Throughout this document, values are a machine-learned model's estimates of what the named functional would produce, not calculations or measurements. Some random noise has been added.

For the binding energy (positive if they attract) (between neutral defects) for a complex of a substitutional antimony impurity at the oxygen site and a substitutional indium impurity at the gallium site in beta-gallium oxide (C2/m), the ML-estimated hybrid DFT (HSE06) value is -0.7 eV.
The ML-estimated hybrid DFT (HSE06) result for the E_bind (isolated defects minus complex) for neutral pair from neutral constituents of a nearest-neighbor Au_La–Al_i pair in rhombohedral perovskite LaAlO3 is about 7.7 eV.
For the binding energy of the complex (neutral defects, isolated defects minus complex) of a Ta interstitial next to substitutional Ba on the B site in hexagonal BN, ML-estimated hybrid DFT (HSE06) yields about 6.3 eV.
Property: association energy for neutral pair from neutral constituents (energy released on pairing); system: the N_O–Ca_Hf complex in ordered Hf0.5Zr0.5O2 (Pc, ordered alloy structure); ML-estimated hybrid DFT (HSE06) value: 0.9 eV.
Turning to a Co interstitial neighboring Sb incorporated on the P sublattice in ZB indium phosphide, the ML-estimated hybrid DFT (HSE06) E_bind (energy cost of separating the pair) for neutral defects amounts to 0.4 eV.
For Br on S's site next to interstitial Zn in zinc-blende ZnS (F-43m), ML-estimated hybrid DFT (HSE06) gives the E$_{b}$ for neutral defects (positive = bound) as 0.14 eV.
Note that the ML-estimated hybrid DFT (HSE06) pairing energy for neutral defects (energy released on pairing) for a Nb–Sr defect pair (Nb_{i}–Sr_{Ga}) in wurtzite GaN (P63mc, #186) is 4.5 eV.
Using ML-estimated hybrid DFT (HSE06), we find that the Eb for neutral pair from neutral constituents (positive = bound) for the Sb_{W}–O_{S} pair in tungstenite (WS2) (#194) is 0.4 eV.
Density functional theory with ML-estimated hybrid DFT (HSE06) puts the binding energy (drop in energy from two distant neutral defects to one neutral pair) for the scandium adatom and cobalt on the Mo sublattice in adjacent positions in the MoS₂ monolayer lattice at 3.26 eV.
